Calculated results with some random noise added

Formula; Space group; Case; Functional; Remark; Result
Si; Fd-3m; vacancy-mediated Te_Si (V_Si partner), q = 0, diamond-cubic, unpaired electrons: 2; approximate r2SCAN; "If the spin changes on the way, to 0 unpaired electrons, the barrier in r2SCAN could be as low as 1.95 eV; If the spin changes on the way, to 0 unpaired electrons, the barrier in HSE06 could be as low as 1.97 eV"; migration barrier (in all three dimensions) 2.14 eV
monoclinic HfO2; P21/c; Ba_Hf-Nb_Hf complex; approximate HSE06; -; binding energy (positive if they attract) (Ba_Hf(-2) + Nb_Hf(0) → Ba_Hf–Nb_Hf(-2)) 0.25 eV
β-Ga2O3; -; nearest-neighbour pair of the Ge_Ga substitutional defect and the Mg_Ga substitutional defect; approximate HSE06; -; complex binding energy for total charge 0 0.37 eV
beta-Si3N4; -; P at a site normally held by Si as a nearest neighbour of the Ge-on-Si substitution; approximate HSE06; -; binding energy with pair and constituents neutral -0.1 eV
BN; P63/mmc; Mn(i)(0), hexagonal, unpaired electrons: 3; approximate HSE06; -; diffusion barrier (within the (0 0 1) plane) 0.52 eV
wurtzite GaN; P63mc; zinc substituting for gallium beside indium in place of one gallium atom; approximate HSE06; -; binding energy evaluated at mid-gap 0.03 eV
zinc-blende SiGe; F-43m; Sb atom occupying a Si site beside B substituting for Ge, an ordered alloy; approximate HSE06; -; binding energy (positive if they attract) (between neutral defects) 1.28 eV
zinc-blende GaAs; -; Mg_Ga-H_i pair; approximate HSE06; -; pair binding energy for a Fermi level at mid-gap 0.56 eV